A fitted model's guesses for materials that may not exist.

| Formula | Symmetry | System | Functional | Remark | Result |
|---|---|---|---|---|---|
| MgPBO4 | Cmcm | - | ML-r²SCAN+U | - | effective mass of holes 1.3 m0 |
| Si₁₋ₓGeₓ (x = 0.0625)/Si₁₋ₓGeₓ (x = 0.625) heterojunction, strained to Si₀.₇₅Ge₀.₂₅ (001) | - | - | ML-HSE06+SOC | this method failed a lab check | valence-band edge of the first layer above that of the second layer -0.5 eV |
| non-crystalline (SiO₂)₀.₇₈(TiO₂)₀.₂₂ | - | - | ML-r²SCAN | a learned potential made the glass | static relative permittivity 5.2 |
| Cs₄HfSe₄ | I4̄2m | F_Se defect | ML-HSE06 | further charges may be stable | (0/+1) defect level above the top of the valence band 2.7 eV |
| MoPd | P3̄m1 | - | ML-r²SCAN | - | average linear thermal expansivity at T = 300 K 9 ppm/K |
| fcc Cu(111) on top of tetragonal Ba₂PbO₄(110) | - | - | ML-r²SCAN+rVV10 with HSE06 band edges | this method failed a lab check | n-type barrier height 0.1 eV |
| Ni₄AuS₈ | Amm2 | - | ML-r²SCAN+rVV10, quasi-harmonic to first order | - | αV/3 at 300 K (r2SCAN) 9 ppm/K |
| RbFeO₂ | P6₃22 | T/K = 300 | ML-r²SCAN+U | - | isotopically pure lattice thermal conductivity 1.9 W m⁻¹ K⁻¹ |
| Zr₃Ta₃NbAg₂C₅ | P2 | - | ML-r²SCAN, quasi-harmonic to first order | - | αV/3 at 300 K (r2SCAN) 6 ppm/K |
| ML Bi₂Te₃/AuIn₂(111) | - | - | ML-r²SCAN+rVV10 | - | unrelaxed work of separation W_sep 0.5 J/m2 |
| C₁₁H₁₀Cl₂LiIN₂Se₂ | P1̄ | (010) surface plane, from the bulk band edges | ML-r²SCAN+rVV10 | - | valence band maximum below the vacuum level 5.3 eV |
| a-SiO₂/(Ta,La)Ox/a-HfO₂ (Ta:La = 75:25 in the interlayer) | - | - | ML-r²SCAN | a learned potential made the glass; this method failed a lab check; the HfO2 is largely crystalline | Vt shift -0.26 V |